Estimates, from a fitted model

# ML-estimated forbidden gap [electron volts]; ML-estimated bulk modulus K [GPa]
In₁.₆₅Cu₀.₂₈Se₂.₇₂ | 1.17, 36.0
Rb0.45Li0.55AsS2 (Cc) | 2.17, 17.2
Ru₀.₂Os₀.₈Si | 0.46, 237
Li0.2SrCN1.8 | 3.97, 61
BaLiB₅O₉ | 5.64, 43.1
RbMg₄Sb₃ | 1.02, 24.7
Ba3As2S9 | 2.51, 28.1
V₀.₆P₀.₄O₂ | 1.39, 90
Pb₂Sb₂C₂S₃ | 1.47, 31.9
As0.99Tl0.01 | 0.77, 36.6
La₄AlSbS₉ | 2.30, 55
Er₀.₇₅Gd₃.₂₅Zr₃O₁₂ | 5.16, 163
SnSeO (P4/nmm) | 1.42, 59
K4SiSe4 | 2.86, 17.8
Li₁.₆₈Rb₀.₃₂PdC₂ (P3̄m1) | 2.33, 46.0
CdC₂N₄H₄Br₂ | 4.15, 14.6